Machine-learning estimates, not calculations

β-Ga2O3 (C2/m), Mn substituting for Ga directly beside a single Li interstitial; ML-estimated HSE06 (remark: shallow levels aren't counted); transition level above valence band (+3/+2): 0.24 eV
w-AlN, Br_N-N_i complex; surrogate HSE06 (remark: shallow levels aren't counted); +3/+2 thermodynamic level (from VBM): 0.65 eV
HfZrO4 (Pc), nearest-neighbour configuration of Te at a site normally held by O and the Ga_Hf substitutional defect, an ordered alloy; surrogate HSE06 (remark: shallow levels aren't counted); transition level above valence band (+5/+3): 1.1 eV
diamond, extra, interstitial hydrogen atom beside a cobalt interstitial; estimated HSE06 (remark: shallow levels aren't counted); transition level above valence band (+2/+1): 0.02 eV
C-type Y2O3, O vacancy paired with interstitial Mn; estimated HSE06 (remark: shallow levels aren't counted); (-1/-2) level measured from the valence band maximum: 5.57 eV
h-BN (P63/mmc), Cu_i defect in the first coordination shell of the C-on-B substitution; ML-estimated HSE06 (remark: shallow levels aren't counted); +2/+1 thermodynamic level (from VBM): 2.09 eV
bulk 2H-MoS2, interstitial Mn atom adjacent to the Mn_Mo substitutional defect; ML-predicted HSE06 (remark: shallow levels aren't counted); thermodynamic +1/0 level above the valence band: 0.97 eV
polar orthorhombic HfO2 (Pca21), Si substituting for O immediately neighbouring one Fe atom in an interstitial position; estimated HSE06 (remark: shallow levels aren't counted); location of ε(0/-1) above the valence band edge: 3.65 eV
orthorhombic Si2N2O, complex of I on the N site and a Cu_i interstitial; estimated HSE06 (remark: shallow levels aren't counted); +1/-1 level, VBM-referenced: 4.72 eV
elemental silicon, pair made of an interstitial vanadium atom and an interstitial Mn atom; ML-DFT-HSE06 (remark: shallow levels aren't counted); (+1/+2) double donor level above the valence band: 0.49 eV
α-Al2O3, Ca at an Al site paired with Sn at an Al site; ML-HSE06 (remark: shallow levels aren't counted); transition level above valence band (+1/0): 0.66 eV
rutile TiO2 (P42/mnm), single C interstitial and the Ga_Ti substitutional defect side by side; ML-estimated HSE06 (remark: shallow levels aren't counted); energy of the +3/+1 transition above the valence band top: 2.28 eV
diamond-cubic Ge (Fd-3m), complex of an extra N atom between lattice sites and one Ga atom in place of a host Ge atom at nearest-neighbour separation; surrogate HSE06 (remark: shallow levels aren't counted); energy of the 0/-1 transition above the valence band top: 0.7 eV
cassiterite (SnO2), Hf on Sn's site next to interstitial C; ML-predicted HSE06 (remark: shallow levels aren't counted); (+4/+2) level measured from the valence band maximum: 1.79 eV